## Ca(111) on ZnTiO3(0001) (ilmenite structure)
ML-r²SCAN+rVV10 results
remark: this method failed a lab check
work of separation W_sep: 2.5 J m⁻²